Calculated results with some random noise added

With approximate HSE06, we obtain for a complex of Se on the Si site and Te at a Si site in silicon a transition level above valence band (+2/+1) of 0.27 eV. Calculations on a C_O substitution in Hf0.5Zr0.5O2 in hafnia's polar orthorhombic form, with Hf and Zr in alternate (001) planes with approximate HSE06 yield a position of the +2/-2 level above the VBM of 3.19 eV. Calculations on one Mg atom in place of a host Ga atom directly beside an empty Ga lattice site in zinc-blende GaP with approximate HSE06 (remark: Mg_Ga–v_Ga can rearrange into a lower defect) yield a -3/-4 level, VBM-referenced of 1.44 eV. Calculations on C on Ga's site next to Sc on Ga's site in wurtzite GaN [P63mc] with approximate HSE06 yield a +1/0 level, VBM-referenced of 2.61 eV.